- ScAgSn (F-43m), (100) surface, from the bulk band edges: ML-r²SCAN ionisation energy 3.9 eV
- Ag2Zr(SO3)2F2 (Cmce), (131) surface, from the bulk band edges: ML-HSE ionisation energy 7.2 eV
- BiY2S4 (P4/nnc), (100) surface, from the bulk band edges: ML-r²SCAN ionisation energy 5.5 eV
- ordered GeTe0.75S0.25(210) slab (#31), from the bulk band edges: ML-HSE ionisation energy 4.6 eV
- TiO(SeO4) (#62), (101) surface plane, from the bulk band edges: ML-HSE ionisation energy 9.8 eV
- UV2O6 (P-1), (101) surface, from the bulk band edges: ML-HSE ionisation energy 6.1 eV
- Zn4P6N12Se(100) slab (#217), from the bulk band edges: ML-HSE ionisation energy 7.3 eV
- AgAlTeSe(013) slab (#24), from the bulk band edges: ML-HSE ionisation energy 6.0 eV
- CdSe(10-10) slab (#186), from the bulk band edges: ML-HSE ionisation energy 6.4 eV
- YAsS3(101) slab (#5), from the bulk band edges: ML-r²SCAN+rVV10 ionisation energy 5.9 eV
- BaSe2F10(100) slab (#15), from the bulk band edges: ML-HSE ionisation energy 8.8 eV
- K2Zn3O8(100) slab (#100), from the bulk band edges: ML-r²SCAN+U ionisation energy 4.7 eV
- RbTi2B6HO13(111) slab (#81), from the bulk band edges: ML-r²SCAN ionisation energy 6.8 eV
- Sr8Zn7HgTe16 (P63mc), (10-12) surface, from the bulk band edges: ML-HSE ionisation energy 5.1 eV
- MgTa2O6 (C2/m), (001) surface, from the bulk band edges: ML-HSE ionisation energy 7.7 eV
- CuZnSc2GaO6(100) slab (#7), from the bulk band edges: ML-HSE ionisation energy 5.4 eV